Estimated by a model fitted to DFT

According to ML-predicted hybrid DFT (HSE06), Mo on Hf's site next to interstitial Li in HfO2 (Pca21) has an E_bind (positive if bound) for neutral pair from neutral constituents of 1.5 eV.
According to ML-estimated hybrid DFT (HSE06), W on Si's site next to Y on Si's site in HfSiO4 (I41/amd) has an E_bind (positive if bound) for neutral pair from neutral constituents of 3.52 eV.
At the estimated hybrid DFT (HSE06) level, the W_Cd-Ni_i associate in cadmium(II) telluride (CdTe) shows an E_bind (positive if bound) for Fermi level at the conduction band minimum of 0.28 eV.
According to ML-predicted hybrid DFT (HSE06), the Hf_B-V_B associate in boron nitride (BN) (#216) has an E_bind (positive if bound) for Fermi level at the conduction band minimum of 2.5 eV.